# Values estimated by a neural network for known or invented materials

[ML-r2SCAN with HSE06 band edges] GaZnBaF7 (space group P21/c), zirconium replacing zinc (Zr_Zn) (remark: further charges may be stable): (+/0) defect level above the top of the valence band = 6.19 eV
[ML-HSE06] Ta3AlN6 (space group R3), titanium replacing tantalum (Ti_Ta) (remark: further charges may be stable): (0/−) defect level above the top of the valence band = 0.17 eV
[ML-r2SCAN] Al3Pd12Sb (space group P4/mmm): Drude plasma energy ħΩ_p = 3.44 eV
[ML-r2SCAN+rVV10] Al3Sc(111) on MoB(112) (α-MoB structure) (remark: this method failed a lab check): separation work = 3.25 J/m^2
[ML-r2SCAN on a learned potential's paths] MnSiB (space group I4mm), B_i diffusion, path: the easiest: activation barrier for hopping = 0.92 eV
[ML-r2SCAN+rVV10 with HSE06 band edges] Cmcm ZrSi2(010) on Pnma CaHfO3(010) (remark: this method failed a lab check): Schottky barrier to the conduction band = 1.77 eV
[ML-r2SCAN] Ga2CaSb2O7 (space group R32), (11-20) surface: ionization potential (IP) = 6.21 eV
[ML-r2SCAN] NaBH3 (space group C2/m), (20-1) surface: surface formation energy = 0.20 J/m^2
[ML-r2SCAN] Ga2CoZr6 (space group P-62m): K0 = 112 GPa
[ML-r2SCAN] Pd2Y3 (space group P4/mbm), (301) surface: ΔE_H* (r2SCAN) = -1.08 eV
[ML-r2SCAN] SmMg2RhO6 (space group R3): K0 = 148 GPa
[ML-r2SCAN] Hg5Pt4Y2 (space group Fmmm): Drude plasma energy ħΩ_p = 3.35 eV
[ML-r2SCAN] amorphous Cu75Zr11Ni7Si7 (remark: a learned potential made the glass): formation energy relative to the pure elements = -0.08 eV atom⁻¹
[ML-r2SCAN+rVV10] TaO2(100)/CoSn2(101), fit 3 (remark: this method failed a lab check): ideal work of separation (W_sep) = 0.68 J/m^2
[ML-r2SCAN+rVV10 with HSE06 band edges] Ge2ON2(110) on BP(110), fit 3: ΔEv (Ge2ON2 relative to BP) = -2.38 eV
[ML-r2SCAN] RbBrCl6 (space group C2/m): K0 = 8.7 GPa